Surrogate-model predictions

[ML-predicted r2SCAN+rVV10] Ti2N (111) (P42/mnm)/Pt2Ge (10-10) (P-62m): work of separation W_sep = 4.36 J/m²
[ML-predicted r2SCAN+rVV10] Ir3Si (001) (I4/mcm)/Ca4Sb2O (001) (I4/mmm) (remark: this method failed a lab check: work of separation): work of separation W_sep = 2.18 J/m²